crystal, symmetry, functional, result
La4AlCu2Pd, Cm, ML-r²SCAN, absorption of a small sphere in water (700 to 1350 nm) 4.67 μm²/μm³
Np3TiGa9Au3C2, Amm2, ML-r²SCAN, resistivity times mean free path along worst axis 76 ×10⁻¹⁶ Ω m²